Surrogate-model predictions

We ran ML-HSE06 on Nb(i) with charge +5 in crystalline InGaZnO4, with Ga and Zn ordered in rows and found that its energy barrier for diffusion (excluding formation) is 1.77 eV.
When interstitial C diffusion in ZnO (P63mc) (wurtzite, charge -2) is calculated with ML-estimated HSE06, the long-range migration barrier is 1.62 eV.
When C_Te bound to a nearest-neighbour Te vacancy [0] in ZnTe (F-43m) (zinc-blende) is calculated with surrogate r2SCAN, the long-range migration barrier is 1.89 eV.
When interstitial vanadium diffusion in hexagonal lanthanum oxide (charge state +3) is calculated with ML-predicted DFT (r2SCAN), the migration barrier is 1.58 eV.
We ran ML-estimated HSE06 on interstitially diffusing S carrying total charge -2 in YOF (R-3m) (rhombohedral) and found that its rate-limiting migration barrier is 1.59 eV.
We ran ML-estimated r2SCAN on I migration by the interstitial mechanism in HfSiO4 (I41/amd) (zircon-type, charge -1) and found that its kinetic barrier to long-range diffusion is 0.26 eV.
When interstitial Ge atoms, q = +4 in LiTaO3 (R3c) (rhombohedral) is calculated with ML-HSE06, the migration barrier is 2.38 eV.
When Ti migration by the vacancy mechanism in BAs (F-43m) (zinc-blende, on B's site, paired with a vacancy of B, charge +2) is calculated with ML-predicted r2SCAN, the migration barrier is 3.72 eV.
When Zr_i(+2) in rutile SnO2 is calculated with surrogate r2SCAN, the migration barrier is 1.5 eV.
We ran ML-HSE06 on the +1 state of Pd in interstitial configuration in BN (hexagonal) and found that its hopping barrier for long-range diffusion is 0.24 eV.
We ran ML-estimated HSE06 on the +1 state of Ti_Ge–V_Ge pair in germanium and found that its migration enthalpy is 1.52 eV.
When the interstitial Hf atom with charge +2 in bixbyite In2O3 is calculated with ML-predicted HSE06, the migration energy is 1.96 eV.
When Na migration by the vacancy mechanism in Y2O3 (Ia-3) (bixbyite, on Y's site, paired with a vacancy of Y, charge -5) is calculated with ML-predicted HSE06, the activation energy for migration is 2.3 eV.
When migration of interstitial cobalt in GaP (F-43m) (zinc-blende, charge +2) is calculated with estimated r2SCAN, the kinetic barrier to long-range diffusion is 0.75 eV.
We ran ML-predicted r2SCAN on the +1 state of interstitially diffusing I in wurtzite AlN and found that its rate-limiting migration barrier is 1.55 eV.
We ran ML-predicted HSE06 on Sn migration by the interstitial mechanism in ZrSiO4 (I41/amd) (zircon-type, charge +2) and found that its migration barrier is 0.75 eV.
When Ba(Zr) diffusing via V(Zr) [-6] in ZrO2 (monoclinic) is calculated with ML-predicted HSE06, the migration barrier is 2.91 eV.
When Si migration by the interstitial mechanism in GaSb (F-43m) (zinc-blende, charge 0) is calculated with estimated HSE06, the migration energy is 0.6 eV.
When the I_Ta-V_Ta pair in Ta (Im-3m) (bcc) is calculated with surrogate r2SCAN, the migration barrier is 1.18 eV.
When vacancy-assisted Mg on N sites (with V_N) in ZrN (rock-salt) is calculated with surrogate r2SCAN, the migration barrier is 3.97 eV.
We ran estimated HSE06 on mobile interstitial Ti in charge state +2 in C (diamond-cubic) and found that its rate-limiting migration barrier is 2.33 eV.
We ran ML-predicted r2SCAN on vacancy-mediated Mo_C (V_C partner) in the 0 charge state in SiC (3C) and found that its migration barrier is 5.28 eV.
We ran estimated HSE06 on interstitial B atoms, q = +3 in quartz-type GeO2 and found that its long-range migration barrier is 0.84 eV.
When interstitially diffusing C [+2] in polar orthorhombic HfO2 is calculated with ML-predicted r2SCAN, the migration barrier is 1.05 eV.